These calculated values have been blurred a little, so none is exact

approximate HSE06 gives phosphorus replacing carbon neighboring phosphorus replacing carbon (P(C)–P(C)) in 4H-SiC a pairing energy (> 0 is attractive) for (P(C)–P(C))⁺² formed from P(C)⁺¹ + P(C)⁺¹ of -0.37 eV. approximate HSE06 gives a nitrogen vacancy defect neighboring carbon replacing nitrogen (v(N)–C(N)) in wurtzite AlN in P6₃mc a pairing energy (> 0 is attractive) for E_F at the CBM of 0.26 eV. approximate HSE06 predicts that silicon replacing boron neighboring magnesium replacing boron (Si(B)–Mg(B)) in c-BN has a pairing energy (> 0 is attractive) for neutral defects of 6.3 eV. approximate HSE06 predicts that a native oxygen interstitial neighboring carbon replacing silicon (Oᵢ–C(Si)) in alpha-quartz SiO₂ in P3₂21 has a pairing energy (> 0 is attractive) for (C(Si)–Oᵢ)⁰ formed from C(Si)⁰ + Oᵢ⁰ of 1.12 eV.